Machine-learning estimates (not simulated directly).

## rhombohedral LiMgSiS [R3̄m, rhombohedral], (112̄3) surface plane, from the bulk band edges
ML-r²SCAN+rVV10 results
IP: 3.52 eV

## rhombohedral ZnCoO₂ [R3m, rhombohedral], (112̄0) surface plane, from the bulk band edges
ML-HSE06 results
IP: 6.05 eV

## Co2ZrS5 [Pnma], (011) surface, from the bulk band edges
ML-HSE06 results
IP: 6.04 eV

## rhombohedral RbGdTe₂ [R3̄m, rhombohedral], (101̄1) surface plane, from the bulk band edges
ML-HSE06 results
IP: 4.40 eV

## Mg6As3P [Ia-3], (100) surface, from the bulk band edges
ML-r²SCAN+rVV10 results
IP: 5.06 eV

## tetragonal Na₂Fe₄O₃F₉ [I4/mmm, tetragonal], (301) surface plane, from the bulk band edges
ML-HSE06 results
IP: 7.21 eV

## monoclinic Tl₄TiO₄ [C2, monoclinic], (100) surface plane, from the bulk band edges
ML-HSE06 results
IP: 5.17 eV

## orthorhombic Ba₂NbO₃N [Cmcm, orthorhombic], (130) surface plane, from the bulk band edges
ML-r²SCAN results
IP: 3.00 eV

## monoclinic Ba₂BeBiN [P2₁/m, monoclinic], (101) surface plane, from the bulk band edges
ML-HSE06 results
IP: 2.70 eV

## GaHgZn2Se4 [P1], (1-10) surface, from the bulk band edges
ML-r²SCAN+rVV10 results
IP: 5.52 eV

## monoclinic cadmium metavanadate [C2/m, monoclinic], (010) surface plane, from the bulk band edges
ML-r²SCAN results
IP: 7.30 eV

## tetragonal aluminum arsenate [I4₁md, tetragonal], (100) surface plane, from the bulk band edges
ML-r²SCAN results
IP: 8.21 eV